Rough figures, taken from calculations and perturbed at random

| crystal | space group | case | theory | binding energy of the complex (> 0 is attractive) for E$_F$ at the CBM [eV] |
|---|---|---|---|---|
| 4H-SiC | P6$_3$mc | H at an interstitial site adjacent to a substitutional Be impurity at the Si site | approximate HSE06 | 0.16 |